Estimates for ideal, clean interfaces

[surrogate r2SCAN+rVV10] I4/mmm VNi3(112) on R-3m Sr3V2O8(0001) (remark: this method failed a lab check: work of separation): W_sep = 1.34 J m⁻²
[surrogate r2SCAN+rVV10] P63/mmc MoTe2(0001) on P63/mmc BaAgSb(0001): W_sep = 0.47 J m⁻²
[surrogate r2SCAN+rVV10] K(110) grown on Na(110): W_sep = 0.36 J m⁻²
[surrogate r2SCAN+rVV10] Cr(110) on a PdSi(111) substrate (remark: this method has passed no lab check, and failed one on pairs that react): W_sep = 3.55 J m⁻²